Estimates, from a fitted model

# ML-estimated thermal conductivity λ [W/(m K)]; ML-estimated atomic volume [Å³]
BaH4SeO6 1.12, 12.2
Mg3TiS5 1.60, 19.2
Y0.98Sc0.02VO4 9.2, 13.3
K4Sm2Al2PbO9 1.37, 16.4
KCeY2F10 1.83, 14.3
BaAg2SiTe4 0.52, 31
EuFe2As1.8P0.2 (space group I4/mmm) 2.82, 18.2
CsHoGeO4 2.02, 17.3
rhombohedral Sr3S2O9 (space group R-3m) 1.83, 13.2
Pr2O2C0.8F0.2N2 2.69, 14.9
ZnAl1.93Co0.07O4 9.6, 9.5
InSiTe 5.8, 29
Co2Ga3 19.3, 13.6
H4TeNCl6 0.82, 19.3
BaGeH2O4 (space group Fdd2) 2.11, 12.9
CsCoTe4 1.30, 34
Er4Bi 6.9, 29
Cs3AlNi3Ge3Se12 0.81, 28
CsSrAsS4 0.92, 29
BiCl5Li2 0.57, 24
ZnGaAsS 8.9, 21
Cs3Ag19S11 0.230, 22
ScIn6RhO12 3.14, 12.2
HfNiPt 8.7, 15.3
Ca2MoO4 4.57, 12.7
Rb2PbI4 0.366, 47
trigonal EuZn2As0.1P1.9 (space group P-3m1) 3.79, 21
K2Li7Re2Br5O8 1.20, 19.1
Cd0.99In0.01S 10.6, 25
Cu0.68Ag0.3In0.99Cs0.01Te2 1.60, 31
Cu16Ge3Se2S12 1.11, 17.2
cubic Tb0.73Mn0.27O1.8 (space group Ia-3) 2.44, 12.8